Source of all values: a machine-learned model estimating the named method's output, not calculations or measurements. Some random noise has been added.

Surrogate HSE06 predicts the incremental binding energy (separate cluster and interstitial minus the combined complex, all neutral) for Ge containing Hf at an interstitial site attached to the Se3V cluster to be 2.6 eV.
Note that the surrogate HSE06 defect-defect binding energy for In0.5Ga0.5As, with In and Ga in alternate (001) planes (the real alloy is mostly random) with a single C interstitial sitting right next to a single vanadium atom replacing Ga (remark: all defects neutral) is 2.45 eV.
The interface segregation energy that surrogate r2SCAN assigns to In on a host lattice site where Sb meets SiGe(110) (remark: an idealized interface) is -1.29 eV.
In the case of a single Se atom replacing O adjacent to the Ti_i defect in orthorhombic Si2N2O (remark: all defects neutral), the defect-pair binding energy from surrogate HSE06 is 0.7 eV.
